Estimates, from a fitted model

Columns: ML-estimated high-frequency dielectric constant; ML-estimated band gap E_g [eV]; ML-estimated Young's modulus [GPa]; ML-estimated Debye θ [kelvin]
Al0.8Ga0.2N: 4.3 5.32 300 846
Ba4Zr2ZnAs6: 10 0.53 66 223
CsCr3S5: 7.8 1.27 90 311
Lu3Cd2Cl13: 3.0 5.75 25 165
HgSc2S4: 6.8 1.68 70 255
Ge2Sb2Te4S: 32 0.65 49 189
Li2Ag4SiGe4O13: 3.2 3.18 69 317
CsGdTe2: 6.2 2.34 40 158
Ge2Bi2Te4Se: 33 0.39 52 171
Ca3V2MgO9: 3.6 3.21 130 533
Cd0.9Zn0.1As2: 11 0.98 57 219
K2MnGe2Te6: 7.5 0.94 23 147
Ca2BrN: 4.3 3.05 100 370
Sb0.194Bi0.776In0.95S3.08: 9 1.50 50 213
Er3Cr5S12: 9 1.08 110 351
Ag2SiF6: 2.1 5.12 30 216